Estimated by a model fitted to DFT

At the ML-predicted HSE06 level, a N–Fe defect pair (N_O–Feᵢ) in hafnia (space group Pca2₁) (remark: shallow levels aren't counted) shows an Ec − ε(+2/+1) of 4 eV.
At the ML-HSE06 level, a Cd–vacancy defect pair (Cd_Mg–v_O) in magnesium oxide (space group Fm-3m) (remark: shallow levels aren't counted) shows an Ec − ε(+1/0) of 3.47 eV.
At the estimated HSE06 level, a Mg–Zn defect pair (Mg_Zr–Zn_Zr) in monoclinic zirconium dioxide (remark: shallow levels aren't counted) shows an Ec − ε(-2/-4) of 3.14 eV.
According to estimated HSE06, a Si–O defect pair (Si_Ga–Oᵢ) in wurtzite gallium nitride (space group P6₃mc) (remark: shallow levels aren't counted) has an Ec − ε(+1/-1) of 0.92 eV.
According to ML-predicted HSE06, Ta on Al's site next to a vacancy of Al in zinc-blende AlAs (space group F-43m) (remark: shallow levels aren't counted) has an Ec − ε(0/-1) of 1.3 eV.
At the ML-estimated HSE06 level, an As–Sc defect pair (As_N–Sc_Al) in wurtzite aluminum nitride (remark: shallow levels aren't counted) shows an Ec − ε(+4/+3) of 5.52 eV.
At the ML-HSE06 level, a Si–O defect pair (Si_O–Oᵢ) in c-indium(III) oxide (remark: shallow levels aren't counted) shows an Ec − ε(+4/+2) of 0.94 eV.
At the ML-estimated HSE06 level, a Cl–H defect pair (Clᵢ–Hᵢ) in hexagonal lanthana (remark: shallow levels aren't counted) shows an Ec − ε(+2/0) of 2.94 eV.
According to ML-HSE06, Sc on Zr's site next to Ti on Zr's site in HfZrO4 (space group Pc) (an ordered alloy) (remark: shallow levels aren't counted) has an Ec − ε(+1/0) of 4.97 eV.
At the ML-HSE06 level, a P–Si defect pair (P_Si–Siᵢ) in diamond cubic silicon (remark: shallow levels aren't counted) shows an Ec − ε(+1/0) of 0.7 eV.
At the surrogate HSE06 level, a N–C defect pair (N_O–Cᵢ) in α-aluminum oxide (space group R-3c) (remark: shallow levels aren't counted) shows an Ec − ε(-1/-3) of 1.92 eV.